1. ZrRuSi/Si(001) stack, with interfacial N: ML-r2SCAN with HSE06 band edges (remark: this method failed a lab check) electron injection barrier 0.32 eV